Crystal  Functional  Remark  Result
Sn₀.₁₂₅Ge₀.₈₇₅/Al₀.₅Ga₀.₅As₀.₅₆₂₅P₀.₄₃₇₅ (substrate: In₀.₇₅Al₀.₂₅As(001))  ML-HSE06 with spin–orbit coupling  this method failed a lab check  electron barrier from Ge₀.₈₇₅Sn₀.₁₂₅ into Al₀.₅Ga₀.₅As₀.₅₆₂₅P₀.₄₃₇₅ 0.47 eV
Si₀.₅Ge₀.₄₃₇₅Sn₀.₀₆₂₅/germanium (substrate: Si(110))  ML-HSE06 with spin–orbit coupling  this method failed a lab check  electron barrier from Si₀.₅Ge₀.₄₃₇₅Sn₀.₀₆₂₅ into Ge 0.17 eV
InAs0.75P0.25/InAs0.625P0.375 on InP(001)  ML-HSE06 with spin–orbit coupling  this method failed a lab check  electron barrier from InAs₀.₇₅P₀.₂₅ into InAs₀.₆₂₅P₀.₃₇₅ 0.06 eV
In₀.₁₂₅Al₀.₁₂₅Ga₀.₇₅As/Al₀.₅₆₂₅In₀.₄₃₇₅As (substrate: InP(001))  ML-HSE06 with spin–orbit coupling  this method failed a lab check  electron barrier from In₀.₁₂₅Al₀.₁₂₅Ga₀.₇₅As into In₀.₄₃₇₅Al₀.₅₆₂₅As 0.35 eV
In0.125Ga0.875N/Al0.75Ga0.25N on GaN(0001)  ML-HSE06 with spin–orbit coupling  this method failed a lab check  electron barrier from In₀.₁₂₅Ga₀.₈₇₅N into Al₀.₇₅Ga₀.₂₅N 1.28 eV
ZnSe/In0.0625Al0.5Ga0.4375As0.8125P0.1875 on GaAs(110)  ML-HSE06 with spin–orbit coupling  this method failed a lab check  electron barrier from ZnSe into In₀.₀₆₂₅Al₀.₅Ga₀.₄₃₇₅As₀.₈₁₂₅P₀.₁₈₇₅ 0.30 eV
Ga₀.₁₈₇₅In₀.₈₁₂₅As/aluminum antimonide (substrate: GaSb(110))  ML-HSE06 with spin–orbit coupling  this method failed a lab check  electron barrier from In₀.₈₁₂₅Ga₀.₁₈₇₅As into AlSb 1.47 eV
Ga₀.₅₆₂₅Al₀.₄₃₇₅As/Al₀.₃₁₂₅In₀.₆₈₇₅P (substrate: InP(110))  ML-HSE06 with spin–orbit coupling  this method failed a lab check  electron barrier from Al₀.₄₃₇₅Ga₀.₅₆₂₅As into In₀.₆₈₇₅Al₀.₃₁₂₅P 0.11 eV
GaSb₀.₃₁₂₅As₀.₆₈₇₅/Al₀.₄₃₇₅In₀.₅₆₂₅P (substrate: InP(001))  ML-HSE06 with spin–orbit coupling  this method failed a lab check  electron barrier from GaAs₀.₆₈₇₅Sb₀.₃₁₂₅ into In₀.₅₆₂₅Al₀.₄₃₇₅P 0.37 eV
Ge₀.₅Si₀.₅/cadmium selenide (substrate: In₀.₅₆₂₅Al₀.₄₃₇₅P(001))  ML-HSE06 with spin–orbit coupling  this method failed a lab check  electron barrier from Si₀.₅Ge₀.₅ into CdSe -0.37 eV
Ge₀.₁₂₅Si₀.₈₇₅/Si₀.₀₆₂₅Ge₀.₉₀₆₂₅Sn₀.₀₃₁₂₅ (substrate: AlAs(001))  ML-HSE06 with spin–orbit coupling  this method failed a lab check  electron barrier from Si₀.₈₇₅Ge₀.₁₂₅ into Si₀.₀₆₂₅Ge₀.₉₀₆₂₅Sn₀.₀₃₁₂₅ 0.59 eV
Ge₀.₈₁₂₅Si₀.₁₈₇₅/In₀.₁₂₅Al₀.₃₇₅Ga₀.₅As (substrate: GaAs(001))  ML-HSE06 with spin–orbit coupling  this method failed a lab check  electron barrier from Si₀.₁₈₇₅Ge₀.₈₁₂₅ into In₀.₁₂₅Al₀.₃₇₅Ga₀.₅As 0.17 eV